Machine-learning estimates for known or invented materials:

When Sn2ZnIr2Y (space group Pmc2_1) is calculated with ML-DFT (r2SCAN), the intraband plasma frequency is 3.27 eV.

We ran ML-DFT (r2SCAN) on Bi4Cu6Cr10Mn3S31 (space group Cm) and found that its intraband plasma frequency is 0.77 eV.